Machine-learning estimates, not calculations

Fm-3m Cu(100) on P42/mnm GeO2(110) was studied in ML-r²SCAN+rVV10 (remark: this method failed a lab check: work of separation), where its work of separation W<sub>sep</sub> equals 1.41 J/m^2.
Within ML-r²SCAN+rVV10, α-Ti<sub>3</sub>AlC<sub>2</sub>(0001)/L12 NbRh<sub>3</sub>(100) is found to have a work of separation W<sub>sep</sub> of 5.59 J/m^2.